Surrogate-model predictions

According to ML-predicted hybrid DFT (HSE06), a defect pair of C on the N site and Ga on the Si site in β-silicon nitride (remark: shallow levels aren't counted) has a (2+/1+) level relative to the valence band maximum of 0.01 eV.